These calculated values have been blurred a little, so none is exact.

In the approximate r2SCAN+rVV10 with HSE06 band edges description of the ZrSe2/WSeS vdW heterojunction, the electron barrier from the lower sheet into the upper is about -1.03 eV.
If approximate HSE06 with spin–orbit coupling is used for InAs1−xSbx (x = 0.0625)/GaSb, strained to InAs0.8125Sb0.1875 (001), the resulting electron barrier from the first layer into the second is 0.8 eV.
In the case of S migration by the vacancy mechanism in BeO (P63mc, wurtzite, on O's site, paired with a vacancy of O, charge 0) (remark: At the highest saddle the closed shell isn't the lowest electronic state), the top of the highest hop in which the guest moves from approximate r²SCAN is 4.6 eV.
When C on O's site next to Hf on Zr's site in monoclinic ZrO2 (P21/c) is treated with approximate HSE06, the transition level above valence band (+1/-2) is 2.5 eV.
For the free energy of segregation to grain boundaries for B solute in hcp Co at 500 K, the approximate r²SCAN value is -0.89 eV.
With approximate r²SCAN, the transition level above valence band (-2/-4) for an O self-interstitial paired with an O self-interstitial (O_i–O_i) in A-lanthanum(III) oxide is about 1.1 eV.
For reference, the approximate r2SCAN+rVV10 with HSE06 band edges electron barrier from the lower sheet into the upper for the GaSe/HfSSe vdW heterojunction is about 1.1 eV.
Checked the approximate r2SCAN with HSE06 band edges hole barrier for a Ni2In3/N-terminated diamond(110) stack (remark: this method failed its lab check) and got about 2.69 eV.
The energy relative to the main interface site (in place of Si, in the first atomic layer of Si) that approximate r²SCAN assigns to substitutional S on Ge or Si sites at the Ge/Si(111) interface (1.95×10¹⁴ per cm²) is about 0.25 eV.
Applied to the LaOCl/arsenene vdW heterojunction, approximate r2SCAN+rVV10 with HSE06 band edges gives the electron barrier from the lower sheet into the upper as 1.5 eV.
This section concerns a substitutional N impurity at the O site paired with a substitutional Si impurity at the Al site (N_O–Si_Al) in rhombohedral perovskite lanthanum aluminum oxide, whose binding energy (positive if they attract) (N_O(+3) + Si_Al(+1) → N_O–Si_Al(+4)) in approximate HSE06 is about -0.1 eV.
With exchange and correlation described by approximate HSE06, the metastable transition level below conduction band (+1/0) for a substitutional W impurity at the In site paired with an In vacancy (W_In–V_In) in cubic indium sesquioxide is 1.7 eV.
Approximate r²SCAN | N on O's site next to interstitial H in theta-Al2O3 (C2/m) | transition level above valence band (0/-2) | 4.57 eV
Within the approximate r²SCAN approximation, the migration barrier (along [0 1 0]) for interstitial Sb diffusion in rutile germanium oxide (P42/mnm, q = +5) takes the value about 2.46 eV.
